Surrogate-model predictions for known or invented materials:

Crystal & Symmetry & System & Method & Remark & Result \\
\hline
monoclinic K3BO3 & P21/c, no. 14 & - & ML-HSE06 & - & predicted band gap Eg 4.57 eV \\
amorphous YAlSrTiON (12.9 at.% Y, 12 at.% Al, 11.6 at.% Sr, 8 at.% Ti, 36 at.% O and 19.4 at.% N) & - & - & ML-r2SCAN with HSE06's shift & a learned potential made the glass; this method failed a lab check & predicted optical band gap (Tauc) 3.58 eV \\
LiSm4Sc8Ni3Hg2 & R-3m & - & ML-r2SCAN & - & modulus of rigidity (G) 26.4 GPa \\
ScTa3GaRh5 & R3 & - & ML-r2SCAN & - & B0 219 GPa \\
tetragonal Hf5CO4 & P42/mnm, no. 136 & - & ML-r2SCAN & - & intrinsic resistivity at 300 K 40.3 μΩ-cm \\
Si2ON2 & P1 & - & ML-r2SCAN & - & B0 133 GPa \\
monoclinic ordered Na3Sr0.25Ca0.75BiO5 & C2/m, no. 12 & - & ML-r2SCAN+rVV10 & - & enthalpy of formation -1.87 eV/atom \\
monolayer SnO on VSe2 & - & - & ML-r2SCAN+rVV10 with HSE06 band edges & this method failed a lab check & n-type barrier height 2.77 eV \\
monoclinic CdHfSe3 & P21/m, no. 11 & T/K = 300 & ML-r2SCAN & - & phonon thermal conductivity of the isotopically pure crystal 1.27 W/(m K) \\
Au(111)/single-layer TiS3 junction & - & - & ML-r2SCAN+rVV10 & - & unrelaxed separation energy per unit area 0.64 J m-2 \\
tetragonal KAlTe2 & I-42d, no. 122 & interstitial tellurium, in the growth regime where the defect forms most readily & ML-r2SCAN with HSE06 band edges & further charges may be stable & energy of defect formation with the Fermi level at the gap centre 0.95 eV \\
amorphous As-Se-Ge-S (31 at.% Se, 18 at.% Ge and 15 at.% S, balance As) & - & - & ML-HSE06 & a learned potential made the glass & predicted E_gap (excl. tail states) 2.09 eV \\
triclinic MnGaBr6 & P1, no. 1 & - & ML-HSE06 & - & predicted band gap Eg 1.05 eV \\
cubic Ag5ClF7 & Im-3m, no. 229 & - & ML-r2SCAN & - & enthalpy of formation -1.22 eV/atom \\
Ta & Im-3m & dilute Fe solute & ML-r2SCAN & - & enthalpy of solution from the pure element 0.37 eV \\
orthorhombic Sr2ZnGa3 & Fmmm, no. 69 & - & ML-r2SCAN & - & predicted band gap Eg 0.00 eV \\
K5Na5U2O12 & C2/m & (11-2) surface & ML-r2SCAN & - & ionization potential (IP) 3.70 eV \\
cubic ordered Zn0.75Hg0.25S & P-43m, no. 215 & oxygen interstitial & an ML model of the study of a defect (r2SCAN, against HSE06's band edges) & further charges may be stable & ΔHf of the defect at EF = E_VBM + Eg/2 in its most favorable growth limit 1.91 eV \\
FeSi4As4 & P1 & Sn on As's site & ML-HSE06 & further charges may be stable & transition level ε(0/-) measured from the VBM 0.94 eV \\
SrCuO2 & R-3c & (01-12) surface & ML-r2SCAN & - & ionization potential (IP) 3.72 eV \\
ZrTaB2 & P4mm & - & ML-PBEsol & - & modulus of rigidity (G) 166 GPa \\
Y2Ti4CuSb3 & P-4m2 & - & ML-r2SCAN & - & enthalpy of formation -0.64 eV/atom \\
Fd-3m LuIr2(110) deposited on Fd-3m CoCr2O4(110), lattice match 2 & - & - & ML-r2SCAN+rVV10 with HSE06 band edges & this method failed a lab check & n-type barrier height 1.79 eV \\
I-42d CuAlS2(101) grown on Fm-3m CaSe(100) & - & - & ML-r2SCAN+rVV10 with HSE06 band edges & - & valence band lineup (CuAlS2 measured from CaSe) -0.06 eV \\
AlxGa1−xAs (x = 0.25)/HgxZn1−xS (x = 0.5) heterojunction, pseudomorphic on In0.375Al0.625As(001) & - & - & ML-HSE06 + spin-orbit coupling & this method failed a lab check & conduction band lineup (Hg0.5Zn0.5S measured from Al0.25Ga0.75As) -0.71 eV \\
CsSr2Nb3O10 & P4/mmm & at 300 K & ML-r2SCAN & - & phonon thermal conductivity of the isotopically pure crystal 3.14 W/(m K) \\
monoclinic PuV4CrSO17 & P21/c, no. 14 & - & ML-HSE06 & - & predicted band gap Eg 2.54 eV \\
cubic Y3Ga5Fe2 & Fm-3m, no. 225 & - & ML-PBEsol & - & B0 98 GPa \\
Rh3Mn & I4/mmm & (001) surface & ML-r2SCAN & - & surface formation energy 2.42 J m-2 \\
amorphous Zn43Al27S16In14 oxide & - & - & ML-r2SCAN+rVV10 & a learned potential made the glass & per-atom formation energy -2.23 eV/atom \\
Pnma PbBi2S4(001) deposited on Ia-3 Y2O3(110) & - & - & ML-r2SCAN+rVV10 & this method failed a lab check & interface separation energy 0.91 J m-2 \\
orthorhombic Cu(NO3)2 & Pbca, no. 61 & - & ML-r2SCAN+U and HSE06 & - & total (electronic + ionic) dielectric constant 4.83 \\